These calculated values have been blurred a little, so none is exact

Crystal, System, Theory, Remark, Complex binding energy for total charge -3 [eV]
α-Al2O3, C on Al's site next to Ti on Al's site, approximate HSE06, C_Al–Ti_Al(-3) has rearranged away from the named sites; the host may rearrange around C_Al(-3), 1.33